Estimates, from a fitted model

# ML-estimated longitudinal sound speed [km·s⁻¹]; ML-estimated characteristic Debye temperature [K]; ML-estimated thermal conductivity [W m⁻¹ K⁻¹]; ML-estimated shear modulus [GPa]
Na₂.₉₁Ag₀.₀₉SbSe₄ 2.79, 170, 0.70, 8.0
HoAsS 4.84, 320, 4.15, 56
Na₂.₄₉Sr₀.₅₁CdSb₂ 3.35, 210, 0.79, 17
Nb₂ZnC 6.3, 470, 22.4, 100
K₁₁Ga₃SiP₈ 4.00, 230, 1.23, 11
In0.94Bi0.06 2.54, 120, 24.3, 8